Predictions of a model fitted to DFT for known or invented materials (not simulated directly):

Nb2Zn2CrFe (No. 99) by ML-r²SCAN => plasma frequency 2.90 eV
TeCoSn4 (I4/mcm) by ML-r²SCAN => plasma frequency 2.76 eV
In12Si3Bi (P4/mmm) by ML-r²SCAN => plasma frequency 7.34 eV
PdGeSe (No. 29) by ML-r²SCAN => plasma frequency 0.70 eV
CeMg4Ga3 (No. 123) by ML-r²SCAN => plasma frequency 3.39 eV
Y2ScAs2 (No. 12) by ML-r²SCAN => plasma frequency 1.77 eV
FeAs4 (No. 12) by ML-r²SCAN => plasma frequency 0.86 eV
SrLa2 (No. 8) by ML-r²SCAN => plasma frequency 1.63 eV
VGe6AsP3Se12 (No. 11) by ML-r2SCAN+rVV10 => plasma frequency 0.94 eV
BaCdSb2 (No. 62) by ML-r2SCAN+rVV10 => plasma frequency 0.80 eV
Sc2Pt3Ge2 (No. 55) by ML-r²SCAN => plasma frequency 1.97 eV
Zn4Au3Ga (No. 1) by ML-r²SCAN => plasma frequency 6.54 eV
Ca2Hf2Sc2InN2 (No. 25) by ML-r²SCAN => plasma energy in r2SCAN 2.59 eV
HfMgZrMnNb4Si4 (No. 139) by ML-r²SCAN => plasma frequency 2.51 eV
TiNbCuAu (No. 99) by ML-r2SCAN, from the Fermi surface => mean plasma frequency 4.00 eV
V2HfFe9 (No. 123) by ML-r²SCAN => plasma frequency 3.83 eV
Y5Rh2In (I4/mcm) by ML-r²SCAN => plasma frequency 2.26 eV
Hf4GaC2As (No. 187) by ML-r²SCAN => plasma frequency 3.99 eV
V2Nb2Mn3 (No. 12) by ML-r²SCAN => plasma frequency 3.55 eV
copper manganese arsenide (MnCuAs) (No. 129) by ML-r2SCAN+rVV10 => plasma frequency 1.85 eV
Sc2SrN (Cmcm) by ML-r²SCAN => plasma frequency 2.26 eV
Hf2SNb2 (No. 135) by ML-r²SCAN => plasma frequency 3.54 eV
Y3Sc2Al8Ni3Mo6 (No. 156) by ML-r²SCAN => plasma frequency 2.02 eV
HfCrNi2 (No. 123) by ML-r²SCAN => plasma frequency 3.97 eV